Estimates, from a fitted model

# ML-estimated bulk modulus [GPa]
cubic SrFe3Ti4O12 [Im-3, no. 204] is 200
SrHg4S5 is 45.7
monoclinic TmP0.75As0.25O4 [C2/c, no. 15] is 156
cubic Ti0.29Ta0.71 [Im-3m, no. 229] is 156
tetragonal Zr6N5.238O0.162 [I4/mmm, no. 139] is 224
YAgGe is 93
Ge2Mn5Si is 98
Ta2Pd3S8 is 28.5